Neural-network predictions for real and hypothetical materials (not simulated directly):

We ran ML-r2SCAN shifted to the HSE06 gap+SOC on AtF (Cmcm) and found that its direct absorption onset at α = 10 μm⁻¹ is 2.75 eV.

We ran ML-r2SCAN shifted to the HSE06 gap on RbTaO₃ (Fd3̄m, cubic) and found that its direct absorption onset at α = 10 μm⁻¹ is 5.02 eV.